A fitted model's guesses for known or invented materials.

| compound | theory | remark | W_sep [J m-2] |
|---|---|---|---|
| rhombohedral Y2C(10-14) deposited on hexagonal Ti(0001) | ML-r2SCAN+rVV10 | this method failed a lab check | 2.70 |
| monoclinic Ga4GeO8(001) deposited on fcc Cu(111), lattice match 2 | ML-r2SCAN+rVV10 | this method failed a lab check | 1.52 |
| cubic SrF2(110) deposited on ζ-Fe2N-type W2C(010) | ML-r2SCAN+rVV10 | this method failed a lab check | 1.24 |
| rhombohedral AlF3(01-12) deposited on SnSe(010) (Cmcm) | ML-r2SCAN+rVV10 | this method failed a lab check | 0.21 |